Output of a DFT surrogate for possibly hypothetical materials (not simulated directly).

Crystal  Space group  Case  Theory  Remark  Result
NaGaSn2Se4S  Pc  -  ML-r2SCAN+rVV10  -  energy of the next conduction band above the lowest one 0.25 eV
Ag2In2Te3S  C2  Al on In's site  ML-r2SCAN+rVV10 with HSE06 band edges  further charges may be stable  acceptor level (-/0) below E_c 0.01 eV